Si2GeSb6Te12Au15 (P3, no. 143) by ML-r²SCAN+rVV10 -> resistivity–mean free path product (ρλ) 35.1 ×10⁻¹⁶ Ω m²
KSrBiBr6 (P-31c) by ML-r²SCAN+rVV10 shifted to the HSE06 gap -> refractive index at 589 nm (E ⊥ c) 1.98
Sr2Ag5Sn3 (Ibam) by ML-r2SCAN meta-GGA -> speed of sound (transverse waves) 1.50 km/s
Y8Zn3Ge8BiPd20 (P4/mbm) by ML-r2SCAN meta-GGA -> energy of the lowest-lying plasmon 13.2 eV
glassy (SrO)0.67(ZnO)0.33 by ML-r²SCAN with HSE06's shift (remark: a learned potential made the glass; this method failed a lab check) -> refractive index n at λ = 633 nm 1.923
BaMg2Fe2O8 (barium magnesium iron oxide) (R-3, no. 148) by ML-r2SCAN meta-GGA -> effective mass of holes in the c direction 8.4 m_0
orthorhombic Sr2Nb2O7(010) on top of cubic CoCr2O4(100) by ML-r²SCAN+rVV10 -> interface dipole potential -1.13 eV
K3Te5 (Pm) by ML-r²SCAN+rVV10 -> volume per atom 38.0 Å³/atom
GeSbSe (Pnna, no. 52), I_Se, in the growth that favours it most by ML-r²SCAN+rVV10 with HSE06 band edges (remark: further charges may be stable) -> formation energy at the VBM for charge state 0 1.76 eV
intermetallic BaZn2Bi2 (I4/mmm, no. 139) by ML-r²SCAN+rVV10 -> absorptive part ε_2 of the interband dielectric function averaged from 800 to 2500 nm 12.8
La4Mn3Rh13B4 (lanthanum manganese rhodium boride) (Amm2, no. 38) by ML-r2SCAN meta-GGA -> largest atomic magnetic moment 3.9 μ_B
Y2Ta4NbW3 (P1) by ML-r2SCAN meta-GGA -> interband imaginary permittivity ε″ at 0.5 eV 106